junction between In0.25Ga0.75As0.25Sb0.75 and In0.9375Al0.0625As (substrate: InP(001)) / ML-HSE06 + SOC (remark: this method failed a lab check) / VBM of In0.25Ga0.75As0.25Sb0.75 relative to In0.9375Al0.0625As 0.7 eV
junction between Al0.125Ga0.875N and In0.125Al0.875N (substrate: Al0.1875Ga0.8125N(10−10)) / ML-HSE06 + SOC (remark: this method failed a lab check) / VBM of Al0.125Ga0.875N relative to In0.125Al0.875N 0.4 eV